Machine-learning estimates, not calculations

ML-estimated HSE06 gives the W-Li pair (W<sub>La</sub>–Li<sub>i</sub>) in A-lanthanum oxide (remark: shallow levels aren't counted) a (3−/4−) transition level above the valence band of 5.21 eV.

estimated HSE06 predicts that interstitial C next to interstitial H in β-Ga2O3 (C2/m) (remark: shallow levels aren't counted) has a (+/−) transition level above the valence band of 4.17 eV.